Surrogate-model predictions

Calculations on diffusion of interstitial cadmium in diamond-cubic C (neutral charge state) with ML-r²SCAN yield a migration barrier of 3.7 eV. With ML-estimated HSE06, we obtain for the Zr_Cu–Zr_Cu pair in Cu₂O in Pn-3m, no. 224 a pairing energy (> 0 is attractive) for (Zr_Cu–Zr_Cu)[2+] from Zr_Cu[+] + Zr_Cu[+] of -0.2 eV.